Estimates for ideal, clean interfaces

We ran ML-r2SCAN+rVV10 on RbTbSe2(10-14) on RbSmSe2(10-14) and found that its work per unit area to separate the interface into two free surfaces is 1.05 J/m2.
When Sm(0001) on Sr3SnO(100) is calculated with ML-r2SCAN+rVV10, the work per unit area to separate the interface into two free surfaces is 1.51 J/m2.
When Cu2CdSnS4(001) on MgAl2Se4(0001) is calculated with ML-r2SCAN+rVV10, the work per unit area to separate the interface into two free surfaces is 0.23 J/m2.
We ran ML-r2SCAN+rVV10 on hexagonal CdS(10-10) on Rb2HgO2(001) and found that its work per unit area to separate the interface into two free surfaces is 0.28 J/m2.
When NbIr3(100) on SrS2(112) is calculated with ML-r2SCAN+rVV10 (remark: this method failed a lab check: work of separation), the work per unit area to separate the interface into two free surfaces is 2.57 J/m2.
We ran ML-r2SCAN+rVV10 on Hf(10-11) on AgBr(100) (remark: this method failed a lab check: work of separation) and found that its work per unit area to separate the interface into two free surfaces is 2.31 J/m2.
When TiN(100) on NiSi(001) is calculated with ML-r2SCAN+rVV10, the work per unit area to separate the interface into two free surfaces is 1.73 J/m2.
We ran ML-r2SCAN+rVV10 on Cr(100) on HfW2(110) and found that its work per unit area to separate the interface into two free surfaces is 4.08 J/m2.
We ran ML-r2SCAN+rVV10 on NiGe(011) on NiTe2(0001) and found that its work per unit area to separate the interface into two free surfaces is 0.95 J/m2.
When NaCl(110) on PrBr3(10-11) is calculated with ML-r2SCAN+rVV10, the work per unit area to separate the interface into two free surfaces is 0.25 J/m2.
When PdGe(111) on NiB(010) is calculated with ML-r2SCAN+rVV10, the work per unit area to separate the interface into two free surfaces is 2.31 J/m2.
When YAg(100) on BP(100) is calculated with ML-r2SCAN+rVV10 (remark: this method failed a lab check: work of separation), the work per unit area to separate the interface into two free surfaces is 3.29 J/m2.
When hexagonal NbN(10-10) on LaZn(110) is calculated with ML-r2SCAN+rVV10, the work per unit area to separate the interface into two free surfaces is 2.67 J/m2.
When RuAs2(010) on SrTiO3(100) is calculated with ML-r2SCAN+rVV10, the work per unit area to separate the interface into two free surfaces is 0.55 J/m2.
When Al(001)/ε-TaN-type TaN(11−20) is calculated with ML-r2SCAN+rVV10 (remark: this method has passed no lab check, and failed one on pairs that react), the reversible work per unit area to separate the interface into two free surfaces is 2.12 J/m2.
When Zr(0001)/InTaO4(010) is calculated with ML-r2SCAN+rVV10 (remark: this method failed a lab check: a work of adhesion's change between two substrates), the reversible work per unit area to separate the interface into two free surfaces is 3.21 J/m2.
When Ir(110) on GdAlO3(100) is calculated with ML-r2SCAN+rVV10 (remark: this method failed a lab check: work of separation), the work per unit area to separate the interface into two free surfaces is 2.39 J/m2.
When Cr5B3(001) on Sr2TiO4(001) is calculated with ML-r2SCAN+rVV10 (remark: this method failed a lab check: work of separation), the work per unit area to separate the interface into two free surfaces is 1.7 J/m2.
When SiTe2(0001) on AgInO2(01-12) is calculated with ML-r2SCAN+rVV10 (remark: this method failed a lab check: work of separation), the work per unit area to separate the interface into two free surfaces is 0.53 J/m2.
When TaO2(100) on TeO2(110) is calculated with ML-r2SCAN+rVV10 (remark: this method failed a lab check: work of separation), the work per unit area to separate the interface into two free surfaces is 1.2 J/m2.
We ran ML-r2SCAN+rVV10 on YGe3(010) on K2SnCl6(110) (remark: this method failed a lab check: work of separation) and found that its work per unit area to separate the interface into two free surfaces is 1.8 J/m2.
When P63/mmc Be(0001) on C2/m CoGe(001) is calculated with ML-r2SCAN+rVV10, the work per unit area to separate the interface into two free surfaces is 3.18 J/m2.
We ran ML-r2SCAN+rVV10 on CoSn(10-10) on KDyS2(10-14) (remark: this method failed a lab check: work of separation) and found that its work per unit area to separate the interface into two free surfaces is 1.08 J/m2.
When Im-3m Ta(100) on I4/mmm Ba2ZnN2(101) is calculated with ML-r2SCAN+rVV10 (remark: this method failed a lab check: work of separation), the work per unit area to separate the interface into two free surfaces is 1.56 J/m2.